Estimates, from a fitted model

For each compound: ML-estimated volume per atom [Å³/atom]; ML-estimated linear thermal expansivity [ppm/°C]; ML-estimated H_V [GPa]; ML-estimated maximum zone-centre phonon frequency [cm^-1]
Ho2FeGe2Ru4 16.17 9.8 7.4 284
F₄MgNi 11.04 11.5 3.9 574
EuKLiS₅Ta 23.4 17.4 2.3 449
PdIr2F8 12.84 13.7 4.6 603
AuCs₃CuS₉ 28.8 28.1 1.5 504
TmHg10H4Br7O19 16.99 24.9 1.2 1472
Ag₅Br₂C₆NaO₄S 17.83 22.7 1.7 1835
Cr₇IMg₃O₁₃ 11.34 6.8 12 676